Please note that all values here are machine-learned estimates of the indicated method's results, not actual calculations or measurements. Some random noise has been added.

This section concerns the ScGe/Si (110) heterointerface hosting an extra platinum atom between lattice sites (remark: an idealized interface), whose segregation energy per atom (most stable interface position minus a position inside the semiconductor) in surrogate r²SCAN is about -2.1 eV.
Method: surrogate r²SCAN; property: segregation energy per dopant atom; structure: the platinum interstitial placed at the ZrSi-on-Ge (001) interface (remark: an idealized interface); value: -2.6 eV.
Surrogate HSE puts the incremental interstitial binding energy for interstitial copper bound to a vacancy decorated with four Mg on adjacent substitutional sites in Si (remark: all defects neutral) at 2.2 eV.
In the case of Cr (110) on YOF (0001) (rhombohedral oxyfluoride type) with chlorine at an areal density of 3.0 nm^-2 between them (remark: this method failed a lab check: a work of adhesion's change between two substrates), the interfacial work of separation (both surfaces relaxed, impurity retained by the one that binds it more strongly) from surrogate r²SCAN+rVV10 is 0.3 J m-2.
Density functional theory with surrogate HSE puts the E_b (positive means attraction) for neutral defects for an interstitial Cr atom next to a S vacancy in cubic ZnS at about 2.76 eV.
Entry for a layer of Pd (001) on a substrate of Pd-terminated PdCoO<sub>2</sub> (0001) (delafossite type) with 3.6 sulfur atoms per square nanometre sandwiched between them (remark: this method has passed no lab check, and failed one on pairs that react): surrogate r²SCAN+rVV10 relaxed work of separation = about 3.4 J m-2.
What does surrogate r²SCAN give for the interfacial segregation energy of an interface between Yb<sub>3</sub>Si<sub>5</sub> (AlB2 type with ordered vacancies) and SiGe (001) containing a single nitrogen atom replacing Si (remark: an idealized interface)? -3.4 eV.
